Estimates from a network trained on simulations for materials that may not exist (not first-principles results):

| Crystal | Space group | System | Theory | Remark | Result |
|---|---|---|---|---|---|
| CoNiKSe2 | No. 119 | - | ML-r²SCAN | without LO-TO splitting | maximum zone-center phonon frequency (no LO-TO splitting) 260 cm-1 |
| a-TaO1.82N0.45 deposited on GaN | - | - | ML-r²SCAN with hybrid band edges | a learned potential made the glass; this method failed a lab check | CBO (insulator relative to the semiconductor) 0.8 eV |
| amorphous Ge12Te7Se81 | - | - | ML-r²SCAN | a learned potential made the glass | εs 9 |
| Ir2LaSb2 | No. 139 | Ir_Sb + Sb_Ir antisite pair, charge: 0 | ML-r²SCAN | - | total energy change on exchanging the positions of two nearby atoms 2.5 eV |